Machine-learning estimates for known or invented materials.

According to ML-r2SCAN, from the Fermi surface, Ra2SrPaO6 [C2/m] has an average unscreened plasma frequency of 1.1 eV.